Surrogate-model predictions for real and hypothetical materials (not simulated directly)

With ML-r2SCAN+U and HSE06, we obtain for cubic Nb$_4$VCrO$_{12}$ (P23) a static ε$_r$ of 22. With ML-r2SCAN, quasi-harmonic to first order, we obtain for orthorhombic K$_2$EuMoO$_4$(PO$_4$) (Ibca) a r²SCAN orientation-averaged coefficient of linear thermal expansion at 300 K of 13 ppm/°C. With ML-r2SCAN+rVV10, we obtain for a-Hf$_{0.64}$P$_{0.36}$O$_{0.467}$N$_{1.142}$ (remark: a learned potential made the glass) a mass density of 7.8 g/cm3. Calculations on a-Al$_{0.47}$Si$_{0.29}$Y$_{0.24}$O$_{0.84}$N$_{0.537}$ with ML-r2SCAN+rVV10 (remark: a learned potential made the glass) yield a formation energy E$_f$ of -2.5 eV atom⁻¹. With ML-DFT-r2SCAN, we obtain for a (110)-oriented surface of cubic FeCoBe$_2$ (Fm-3m) a WF of 4.9 eV. Calculations on a (201)-oriented surface of monoclinic BaCaAc$_2$Al$_2$Ti$_2$O$_{12}$ (Cm) with ML-DFT-r2SCAN yield a surface energy of 1.3 J/m². Calculations on substitutional hafnium on the tantalum site in monoclinic Sr$_2$InTaO$_6$ (C2/m) with ML-DFT-HSE06 (remark: further charges may be stable) yield an acceptor ionization energy (0/1-) of 0.7 eV. Calculations on amorphous Si43Sr37Zr20 oxynitride with 30% N with ML-DFT-r2SCAN (remark: a learned potential made the glass) yield an estimated band gap including tail states of 2.9 eV. With ML-DFT-r2SCAN, we obtain for tetragonal CuY$_3$Ti$_2$ (P4/mmm) a G of 33 GPa. With ML-DFT-r2SCAN, we obtain for a solid solution of manganese in aluminum at a temperature of 750 K a free energy of solute segregation to grain boundaries of -0.1 eV. Calculations on a (110)-oriented surface of monoclinic BaOF (C2/m) (from the bulk band edges) with ML-DFT-HSE06 yield a valence band maximum below the vacuum level of 4.9 eV. With ML-r2SCAN+rVV10, we obtain for monoclinic ZnSO$_3$·H$_2$O (P2$_1$/c) a bulk modulus B of 44 GPa.